Surrogate-model predictions

ML-estimated r²SCAN+rVV10 predicts that rhombohedral Ni3C(10-14)/monoclinic MgV2O6(10-1) (remark: this method failed a lab check: work of separation) has a work of separation of 1.71 J/m².
ML-estimated r²SCAN+rVV10 gives hexagonal Pt2B(0001)/hexagonal BN(0001) (remark: this method failed a lab check: work of separation) a work of separation of 0.51 J/m².
ML-estimated r²SCAN+rVV10 gives B1 TbTe(100)/C49 HfGe2(010) a work of separation of 1.44 J/m².
ML-estimated r²SCAN+rVV10 predicts that tetragonal FePd(101)/hexagonal BaNiO3(10-10) (remark: this method failed a lab check: work of separation) has a work of separation of 1.34 J/m².
ML-estimated r²SCAN+rVV10 predicts that NaCl-type LiI(110)/hexagonal LaSeF(0001) has a work of separation of 0.55 J/m².
ML-estimated r²SCAN+rVV10 predicts that Pm-3m AuZn(110) on P4/mbm Nb3Si2(100) has a work of separation of 3.02 J/m².
ML-estimated r²SCAN+rVV10 gives tetragonal PdHg(111)/fcc Cu(110) a work of separation of 2.81 J/m².
ML-estimated r²SCAN+rVV10 predicts that tetragonal AlInP2(100) [zincblende (110)]/tetragonal TlInSe2(211) has a work of separation of 0.62 J/m².
ML-estimated r²SCAN+rVV10 predicts that Fe2P-type Pd2Si(11-21)/hexagonal Re(0001) has a work of separation of 4.21 J/m².
ML-estimated r²SCAN+rVV10 gives hexagonal Pm(0001)/B3 AlSb(110) (remark: this method failed a lab check: work of separation) a work of separation of 1.87 J/m².
ML-estimated r²SCAN+rVV10 gives CaMoO4(112) (scheelite type) with a Zr(0001) overlayer (remark: this method failed a lab check: a work of adhesion's change between two substrates) a work of separation of 2.7 J/m².
ML-estimated r²SCAN+rVV10 predicts that MoC(10−11) (tungsten carbide type) with a Rh(001) overlayer (remark: this method has passed no lab check, and failed one on pairs that react) has a work of separation of 5.21 J/m².
ML-estimated r²SCAN+rVV10 gives hexagonal C(0001)/rhombohedral CdCN2(11-20) (remark: this method failed a lab check: work of separation) a work of separation of 0.39 J/m².
ML-estimated r²SCAN+rVV10 gives cubic ZnSe(110)/cubic Na2S(111) a work of separation of 0.29 J/m².
ML-estimated r²SCAN+rVV10 gives tetragonal Zr2Ni(110)/L12 NbRh3(100) a work of separation of 5.14 J/m².
ML-estimated r²SCAN+rVV10 predicts that I4/mcm Ta2Ni(211) on P63/mmc Ti(0001) has a work of separation of 4.81 J/m².
ML-estimated r²SCAN+rVV10 predicts that MgTiO3(0001) (ilmenite type) with a Na(110) overlayer (remark: this method failed a lab check: a work of adhesion's change between two substrates) has a work of separation of 1.02 J/m².
ML-estimated r²SCAN+rVV10 predicts that cubic YbHg(110)/AlB2-type YbSi2(11-20) has a work of separation of 1.85 J/m².
ML-estimated r²SCAN+rVV10 gives R32 Ni3Se2(10-11) on F-43m NiMnSb(100) a work of separation of 2.29 J/m².
ML-estimated r²SCAN+rVV10 predicts that cubic CoSi(110)/C49 ZrSi2(010) has a work of separation of 3.36 J/m².
ML-estimated r²SCAN+rVV10 predicts that Al2O3(100) (β-gallia structure) with a W(110) overlayer (remark: this method failed a lab check: a work of adhesion's change between two substrates) has a work of separation of 0.78 J/m².
ML-estimated r²SCAN+rVV10 predicts that cubic ScPt3(110)/monoclinic BiO2(100) (remark: this method failed a lab check: work of separation) has a work of separation of 3.15 J/m².
ML-estimated r²SCAN+rVV10 gives body-centered cubic Mo(100)/orthorhombic PdSi(101) a work of separation of 4.13 J/m².
ML-estimated r²SCAN+rVV10 predicts that P42/mnm CoF2(110) on R-3m CuInO2(01-12) has a work of separation of 0.78 J/m².
ML-estimated r²SCAN+rVV10 gives P21/m ZrTe3(001) on R-3m NaLuS2(10-14) (remark: this method failed a lab check: work of separation) a work of separation of 0.4 J/m².
ML-estimated r²SCAN+rVV10 predicts that monoclinic LuNbO4(010)/thortveitite-type In2Si2O7(010) has a work of separation of 0.82 J/m².
ML-estimated r²SCAN+rVV10 predicts that Cmcm Zr3AlN(001) on Pm-3m YPt3(111) has a work of separation of 3.73 J/m².
ML-estimated r²SCAN+rVV10 predicts that hexagonal SrPd5(0001)/rhombohedral MgB9N(0001) (remark: this method failed a lab check: work of separation) has a work of separation of 3.93 J/m².
ML-estimated r²SCAN+rVV10 predicts that Nb2O5(111) (B-type pentoxide type) with a Cu3Au(111) overlayer (remark: this method failed a lab check: a work of adhesion's change between two substrates) has a work of separation of 0.89 J/m².
ML-estimated r²SCAN+rVV10 predicts that cubic Cu3Au(111)/body-centered cubic Mo(111) has a work of separation of 3.52 J/m².
ML-estimated r²SCAN+rVV10 gives R-3c InF3(01-12) on Pnma TlAgTe(101) a work of separation of 0.66 J/m².
ML-estimated r²SCAN+rVV10 gives Pm-3m YMg(110) on C2/m Ni3Sn4(001) a work of separation of 2.45 J/m².